Formula	Symmetry	Method	Remark	Estimated gap slope with log volume [eV]
C6H5N3O2	P212121, #19	ML-r²SCAN	-	1.00
SmCuOTe	P4/nmm, #129	ML-r²SCAN	4f levels left out	-0.30
IrF4	P212121, #19	ML-r²SCAN	-	0.01
Bi2NiF12	P-1, #2	ML-r2SCAN+rVV10	-	1.55
Sr2MnPtS6	R3, #146	ML-r2SCAN+U	-	0.19
CdZn3Sn4O12	I-42d	ML-r²SCAN	-	-5.85
La3PmCu8Sb4O24	R-3, #148	ML-r²SCAN	4f levels left out	-0.59
N2(SO4)3	R-3	ML-r²SCAN	-	-0.99
Sr3MoO6	Cc, #9	ML-r²SCAN	-	-0.72
C9H14O6	P21, #4	ML-r2SCAN+rVV10	-	0.78
TeMo2O8	C2/m	ML-r2SCAN+rVV10	-	3.04
BaZnCr2O8	R-3, #148	ML-r2SCAN+U	-	0.38
TiGeVO6	Pna21, #33	ML-r2SCAN+U	-	1.20
Ba3Si4Sn6Se15	R-3m, #166	ML-r2SCAN+rVV10	-	2.65
PtLu2O5	Cmcm, #63	ML-r2SCAN+U	-	-1.33
Ba2LaNbO6	R3c	ML-r²SCAN	-	-1.27
BaLu2(V2O7)2	P-1, #2	ML-r²SCAN	-	-0.61
NaZn4P3	R-3m	ML-r²SCAN	-	0.24
Pb4OBr6	P63mc, #186	ML-r2SCAN+rVV10	-	1.10
Sr3Y2Tl2Cu6Se10	C2, #5	ML-r²SCAN	-	1.43
MgGa4O7	C2/c, #15	ML-r²SCAN	-	-4.73
MnSbO4	P21/c	ML-r²SCAN	-	3.28
C20H10BeN12	P-1, #2	ML-r2SCAN+rVV10	-	0.75
Li3PdF6	Fmmm, #69	ML-r²SCAN	-	0.66
BiMg2O2(SbO4)	Cmcm	ML-r²SCAN	-	-1.01
SrCaZrS5	P1, #1	ML-r²SCAN	-	1.50
CuMnInSe3	Imm2	ML-r²SCAN	-	-2.96
MoS4	Pbca	ML-r²SCAN	-	2.27
Si8H10Br3Cu2ClO2	P-1, #2	ML-r2SCAN+rVV10	-	0.84
K2HI2O6Cl	Pca21, #29	ML-r²SCAN	-	1.39
ordered Sr0.5Ca0.5MnO3	Pmc21, #26	ML-r2SCAN+U	-	-4.68